Surrogate-model predictions

[estimated HSE] BN in F-43m, Br migration by the interstitial mechanism, zinc-blende, charge -1: migration barrier = 2.58 eV
[surrogate r²SCAN] zinc blende AsB in F-43m, Va_B-mediated Zr_B diffusion, neutral: migration barrier = 3.82 eV